# Predictions of a model fitted to DFT for possibly hypothetical materials

[ML-r2SCAN+rVV10] K2MgSiS4 (0 0 1) surface (No. 15): ionization potential = 5.1 eV
[ML-r2SCAN+rVV10] LaBSe3 (10-14) surface (No. 167): ionization potential = 5.7 eV
[ML-r2SCAN+rVV10] NaScS2 (10-14) surface (No. 166): ionization potential = 5.5 eV
[ML-r²SCAN] FeNbO4 (Cmmm), (010) surface: ionization potential = 7.0 eV